ML-r2SCAN+rVV10 predicts that 1L SnS<sub>2</sub> contacted by HfSiS has a unrelaxed work of separation of 0.24 J/m².